# Machine-learning estimates (not calculations)

We ran ML-r²SCAN on Ca8As5P (P63/mcm) and found that its estimated energy gap is 0.0 eV.
We ran ML-r²SCAN on amorphous tungsten-boron-nitrogen (17 at.% W, 24 at.% B and 59 at.% N) (remark: a learned potential made the glass; the modulus is about 15% above a fully relaxed glass's) and found that its elastic modulus (E) is 142 GPa.
We ran ML-RPBE on the (0001) surface of NbRu3 (P63/mmc) and found that its RPBE E_ad(CO) is -1.7 eV.
We ran ML-r²SCAN on Ac3YBi2O3F12 (P1) and found that its rigidity modulus is 38 GPa.
We ran ML-r2SCAN+rVV10 with HSE06 band edges on the D03 LaMg3(111)/tetragonal K2PdCl4(001) interface (remark: this method failed a lab check) and found that its n-type Schottky barrier is 0.3 eV.
We ran ML-HSE06 on KH2PO3S (P1) and found that its estimated energy gap is 5.9 eV.
We ran ML-r2SCAN+rVV10 on amorphous niobium-arsenic-antimony-tellurium (9 at.% Nb, 24 at.% As, 13 at.% Sb and 54 at.% Te) (remark: a learned potential made the glass) and found that its density (d) is 5.6 g/cm^3.
When V_Ni migration in NaMgNiAtO6 (P312) (ion charge: 2, path: the easiest) is calculated with ML-HSE06 on a learned potential's paths, the migration energy is 1.7 eV.
When the hexagonal CuS(0001)/zircon-type YVO4(110) interface is calculated with ML-r2SCAN+rVV10 with HSE06 band edges (remark: this method failed a lab check), the n-type Schottky barrier is 0.3 eV.
When amorphous gallium-germanium-antimony-selenium (10 at.% Ga, 7 at.% Ge, 23 at.% Sb and 60 at.% Se) is calculated with ML-r2SCAN+D3 (remark: a learned potential made the glass), the ΔE_f is -0.3 eV/atom.
When interstitial N in Al2O2(O2) (C2/m) is calculated with an ML model of the study of a defect (r2SCAN, against HSE06's band edges) (remark: further charges may be stable), the defect formation energy at mid-gap under the most favorable growth conditions is 5.6 eV.
We ran ML-r²SCAN on ZrO2 with a Ni3Al overlayer (remark: a learned potential made the glass) and found that its rigid work of separation is 2.0 J/m².